Estimates, from a fitted model

Columns: ML-estimated electrical resistivity [μΩ·cm]; ML-estimated formation energy [eV/atom]; ML-estimated volume per atom [Å³ per atom]; ML-estimated thermal conductivity [W/(m K)]
Mo₂Zr₄O = 138, -0.9, 17.76, 4.01
LaSn2 = 72, -0.72, 28.6, 11.8
Ni₂Y₂CeC = 112, -0.45, 19.62, 2.09
LiOs₂O₆ = 198, -1.3, 10.85, 8.8
Ho₃Ca = 47.5, -0.01, 34.8, 16.9
Ca₄.₇₅Tb₀.₂₅MnPb₃ = 131, -0.54, 29.5, 0.99
Pt₀.₉₇Au₀.₀₃ = 13.0, 0.04, 15.13, 58
Ag₁₃Li = 2.93, -0.03, 16.92, 251
AlY₂C = 77, -0.54, 21.0, 12.7
ZnGa2 = 10.6, -0.06, 17.78, 73
Al₃Er₂V₄Ge₃ = 134, -0.53, 16.85, 4.16
YW = 45.6, 0.14, 22.5, 21.7
V2FeC = 51, -0.36, 10.76, 24.1
Ti6Ni16Al7 = 123, -0.52, 12.70, 9.4
LaNi₁₀.₈In₂.₂ = 64, -0.21, 13.67, 14.0
NiNbGe (#62) = 120, -0.52, 14.19, 10.0
ZrSi₂Mo₂N = 75, -0.9, 13.54, 14.6
FeLuOP = 338, -2.1, 14.22, 4.88
Tl₇Mo₃ = 147, 0.27, 22.7, 5.8